Estimated by a model fitted to DFT

Task: estimate the estimated HSE06 result for Al on Si's site next to Ba on Si's site in Si2N2O (space group Cmc21) (remark: shallow levels aren't counted).
Answer: (2+/+) CTL above the VBM 0.08 eV

Q: What does ML-predicted HSE06 give for hafnium replacing tungsten adjacent to indium replacing tungsten in tungstenite (tungsten disulfide) (space group P63/mmc, no. 194) (remark: shallow levels aren't counted)?
A: The (2-/3-) CTL above the VBM is 1.08 eV.

Task: estimate the estimated HSE06 result for calcium replacing hafnium adjacent to interstitial carbon in monoclinic hafnium oxide (space group P21/c, no. 14) (remark: shallow levels aren't counted).
Answer: (3-/4-) CTL above the VBM 4.26 eV

Q: What does ML-predicted HSE06 give for fluorine replacing oxygen adjacent to nickel replacing beryllium in bromellite (beryllium oxide) (remark: shallow levels aren't counted)?
A: The (0/-) CTL above the VBM is 6.06 eV.

Q: What does ML-estimated HSE06 give for interstitial carbon adjacent to interstitial carbon in α-gallium nitride (remark: shallow levels aren't counted)?
A: The (+/0) CTL above the VBM is 1.75 eV.

Q: What does surrogate HSE06 give for W on In's site next to W on Zn's site in InGaZnO4 (space group P2/m) (an ordered alloy) (remark: shallow levels aren't counted)?
A: The (4+/3+) CTL above the VBM is 2.01 eV.

Q: What does ML-estimated HSE06 give for carbon replacing tellurium adjacent to carbon replacing tellurium in zinc-blende cadmium telluride (space group F-43m, no. 216) (remark: shallow levels aren't counted)?
A: The (2+/0) CTL above the VBM is 0.06 eV.

Task: estimate the ML-predicted HSE06 result for magnesium replacing silicon adjacent to sulfur replacing oxygen in hafnium silicate (space group I41/amd, no. 141) (remark: shallow levels aren't counted).
Answer: (0/2-) CTL above the VBM 2.93 eV

Task: estimate the surrogate HSE06 result for zinc replacing aluminum adjacent to interstitial oxygen in wurtzite aluminum nitride (remark: shallow levels aren't counted).
Answer: (-/3-) CTL above the VBM 3.68 eV

Task: estimate the surrogate HSE06 result for a missing boron atom adjacent to interstitial vanadium in h-boron nitride (space group P63/mmc, no. 194) (remark: shallow levels aren't counted).
Answer: (0/-) CTL above the VBM 3.26 eV

Task: estimate the ML-predicted HSE06 result for interstitial copper adjacent to interstitial lithium in alpha-quartz silica (remark: shallow levels aren't counted).
Answer: (2+/0) CTL above the VBM 4.38 eV

Q: What does surrogate HSE06 give for Mg on Hf's site next to interstitial O in HfZrO4 (space group Pc) (an ordered alloy) (remark: shallow levels aren't counted)?
A: The (2-/4-) CTL above the VBM is 2.63 eV.